Sc6Pt7(0001) surface (R-3m, no. 166) by ML-RPBE -> adsorption energy of H by RPBE -0.55 eV
InGa2AlO6(11-2) surface (C2/m, no. 12) by an ML model of the study of adsorption in HSE06+D4 (starting from r²SCAN+rVV10's structures) -> adsorption energy of S by HSE06+D4 0.70 eV
S4Nb3Mo(110) surface (P4/mmm, no. 123) by an ML model of the study of adsorption in HSE06 (starting from r²SCAN+rVV10's structures) -> adsorption energy of H by HSE06 -0.33 eV
Re2N(10-10) surface (P6_3/mmc, no. 194) by ML-RPBE -> adsorption energy of H by RPBE -0.80 eV
Ti2Pt3Si(001) surface (Fm-3m, no. 225) by ML-RPBE -> adsorption energy of O by RPBE -0.77 eV
MgIn4Si8Pt3(10-1) surface (P2_1/c, no. 14) by ML-DFT (r2SCAN) -> adsorption energy of H2O by r2SCAN -0.76 eV
Th3Al4(103) surface (Immm, no. 71) by ML-RPBE -> adsorption energy of COOH by RPBE -1.78 eV
Ti2ZrB6(10-13) surface (P6/mmm, no. 191) by an ML model of the study of adsorption in HSE06+D4 (starting from r²SCAN's structures) -> adsorption energy of H2O by HSE06+D4 -1.22 eV
ordered Mg0.75Cd0.25Te(102) surface (I-42m, no. 121) by ML-RPBE -> adsorption energy of H by RPBE 1.62 eV
Na3V3O8(100) surface (C2/m, no. 12) by an ML model of the study of adsorption in HSE06 (starting from r²SCAN's structures) -> adsorption energy of H2O by HSE06 -0.66 eV
SnO2 (Pbcn), (100) surface by ML-RPBE -> adsorption energy of Cl by RPBE 0.60 eV
CdSrSiO4 (P21/c), (010) surface by ML-BEEF-vdW, on RPBE's structures -> adsorption energy of H by BEEF-vdW 0.17 eV
Mg33Ag7 (P1), (1-10) surface by an ML model of the study of adsorption in HSE06 (starting from r²SCAN's structures) -> adsorption energy of S by HSE06 -2.09 eV
diarsenic trioxide(01-11) surface (P3_121, no. 152) by an ML model of the study of adsorption in HSE06 (starting from r²SCAN's structures) -> adsorption energy of NH3 by HSE06 -0.72 eV
Ca10(PO4)6S(0001) surface (P-3, no. 147) by ML-DFT (r2SCAN) -> adsorption energy of OOH by r2SCAN 3.70 eV
Fe3Rh4Zn (R-3m), (11-23) surface by ML-RPBE -> adsorption energy of N by RPBE -0.08 eV
In2N(116) surface (I4_1/amd, no. 141) by ML-DFT (r2SCAN) -> adsorption energy of H by r2SCAN -0.45 eV
Y4Rh2InGe4(20-3) surface (C2/m, no. 12) by ML-RPBE -> adsorption energy of C by RPBE 2.38 eV
K2AlF5·H2O(010) surface (Cmcm, no. 63) by ML-RPBE -> adsorption energy of N by RPBE 3.19 eV
LaYGaSn(001) surface (Amm2, no. 38) by ML-DFT (r2SCAN) -> adsorption energy of H by r2SCAN -0.43 eV
SrLa5BiS7(2-11) surface (P1, no. 1) by an ML model of the study of adsorption in HSE06+D4 (starting from r²SCAN+rVV10's structures) -> adsorption energy of H by HSE06+D4 0.22 eV
Co2Ge3 (P-3m1), (0001) surface by an ML model of the study of adsorption in HSE06+D4 (starting from r²SCAN's structures) -> adsorption energy of S by HSE06+D4 -0.68 eV
BaCaSb2PdPt(001) surface (P4mm, no. 99) by ML-RPBE -> adsorption energy of C by RPBE 4.09 eV
Au4TcAl2(11-20) surface (R-3m, no. 166) by an ML model of the study of adsorption in HSE06 (starting from r²SCAN's structures) -> adsorption energy of S by HSE06 -1.51 eV